Machine-learning estimates, not calculations

{"formula": "Fm-3m NiSi2(111) on Pnma BaSi2O5(100)", "xc": "ML-predicted r2SCAN+rVV10", "remark": "this method failed a lab check: work of separation", "work of interfacial separation [J m-2]": 0.3}
{"formula": "In (001) [I4/mmm]/HoN (100) [Fm-3m] interface", "xc": "ML-predicted r2SCAN+rVV10", "remark": "this method failed a lab check: work of separation", "work of interfacial separation [J m-2]": 1.2}
{"formula": "ZrRh3 (111) [Pm-3m]/NbIr (101) [P4/mmm] interface", "xc": "ML-predicted r2SCAN+rVV10", "work of interfacial separation [J m-2]": 5.3}
{"formula": "WN (10-10) [P-6m2]/IrGe4 (10-11) [P3121] interface", "xc": "ML-predicted r2SCAN+rVV10", "work of interfacial separation [J m-2]": 0.8}